{"formula": "VMo3Se8", "sg": "P-6m2, hexagonal", "xc": "ML-PBEsol+U", "max. coupling kt² [%]": 0.1}
{"formula": "BaCoAl3O7", "sg": "Cmm2", "xc": "ML-DFT (r2SCAN)", "max. coupling kt² [%]": 8.4}
{"formula": "In2Te2Se", "sg": "Imm2, orthorhombic", "xc": "ML-r²SCAN+rVV10 and r²SCAN", "max. coupling kt² [%]": 1.8}
{"formula": "Zr3Pt3Sb4", "sg": "I-43d", "xc": "ML-DFT (r2SCAN)", "max. coupling kt² [%]": 1.9}
{"formula": "ordered CdSnAs0.5P1.5", "sg": "C222, orthorhombic", "xc": "ML-DFT (r2SCAN)", "max. coupling kt² [%]": 0.0}
{"formula": "HfNiSn", "sg": "F-43m, cubic", "xc": "ML-DFT (r2SCAN)", "max. coupling kt² [%]": 0.0}
{"formula": "Ba3MgTiWS9", "sg": "P63mc, hexagonal", "xc": "ML-DFT (r2SCAN)", "max. coupling kt² [%]": 0.6}
{"formula": "Sn3SiO5", "sg": "P21, monoclinic", "xc": "ML-DFT (r2SCAN)", "max. coupling kt² [%]": 1.4}